Estimated by a model fitted to DFT

At the ML-r2SCAN+rVV10 level, tetragonal TaO2 (100) with a hexagonal LaZn5 (11-21) overlayer shows a work of separation (WoS) of 1.14 J/m^2.
According to ML-r2SCAN+rVV10, Pm-3m HoRh(111) on Im-3m Na(110) has a work of separation (WoS) of 1.27 J/m^2.
According to ML-r2SCAN+rVV10, I4/mcm CoSn2(110) on I4/mmm Pt2Si(101) has a work of separation (WoS) of 2.05 J/m^2.
At the ML-r2SCAN+rVV10 level, orthorhombic CaCl2 (010) with a tetragonal Sr2Nb5O9 (001) overlayer (remark: this method failed a lab check: work of separation) shows a work of separation (WoS) of 0.82 J/m^2.
According to ML-r2SCAN+rVV10, I4/m Nb5Se4(100) on C2/m Zn2V2O7(110) (remark: this method failed a lab check: work of separation) has a work of separation (WoS) of 0.76 J/m^2.
At the ML-r2SCAN+rVV10 level, cubic NaBr (110) with a cubic Ge (110) overlayer shows a work of separation (WoS) of 0.51 J/m^2.
According to ML-r2SCAN+rVV10, Os(0001) on HfO2(−111) (baddeleyite structure) (remark: this method failed a lab check: a work of adhesion's change between two substrates) has an interfacial cleavage energy of 1.51 J/m^2.
At the ML-r2SCAN+rVV10 level, trigonal Ho2O2Se (0001) with a cubic LaCd (110) overlayer (remark: this method failed a lab check: work of separation) shows a work of separation (WoS) of 1.47 J/m^2.
According to ML-r2SCAN+rVV10, cubic CaS (100) with an orthorhombic PbCl2 (100) overlayer has a work of separation (WoS) of 0.61 J/m^2.
At the ML-r2SCAN+rVV10 level, L10 NbIr (110) with a tetragonal SrGa4 (112) overlayer shows a work of separation (WoS) of 3.1 J/m^2.
According to ML-r2SCAN+rVV10, TiO2 (110) (P42/mnm) with a tetragonal TiSb2 (101) overlayer (remark: this method failed a lab check: work of separation) has a work of separation (WoS) of 0.92 J/m^2.
At the ML-r2SCAN+rVV10 level, hexagonal TaS2 (0001) with a cubic Co2MnSi (211) overlayer shows a work of separation (WoS) of 1.61 J/m^2.